These calculated values have been blurred a little, so none is exact

Compound	Space group	System	Method	Remark	Result
rutile TiO2	P42/mnm	Al on Ti's site next to Mg on Ti's site	approximate HSE06	sensitive to the host's soft mode	E(0/-3) − E_VBM -0.01 eV
wurtzite AlN	-	nearest-neighbor pair of titanium on the aluminum site and a S_N substitution	approximate HSE06	-	binding energy (positive if they attract) (S_N(+1) + Ti_Al(+1) → S_N–Ti_Al(+2)) -0.45 eV
wurtzite GaN	-	C_Ga-Cd_Ga pair	approximate HSE06	-	association energy for C_Ga(+1) + Cd_Ga(0) → C_Ga–Cd_Ga(+1) 1.49 eV
BN	-	Hf on interstitial sites in charge state +4, zinc-blende	approximate r2SCAN	-	migration barrier (in all three dimensions) 4.23 eV
tungstenite (WS2)	P63/mmc	C on S's site next to Ta on W's site	approximate HSE06	-	CBM-referenced depth of ε(-1/-2) 0.37 eV
2H-MoS2	P63/mmc	complex of a N atom occupying a S site and a Mo vacancy	approximate HSE06	N_S–v_Mo(-1) can rearrange into a lower defect; N_S–v_Mo can rearrange into a lower defect	transition level above valence band (0/-1) 0.29 eV
zinc-blende ZnSe	-	Al interstitial [+3]	approximate r2SCAN	In r2SCAN a form with the displaced host atom further from the guest, or the host further rearranged, lies up to 0.2 eV below the lowest compact form	diffusion barrier (in all three dimensions) 1.65 eV
rock-salt MgO	-	complex of the N_O substitutional defect and N occupying one O site at nearest-neighbour separation	approximate HSE06	N_O–N_O(+4) may not be converged	+4/+3 charge-state transition energy above the VBM 0.66 eV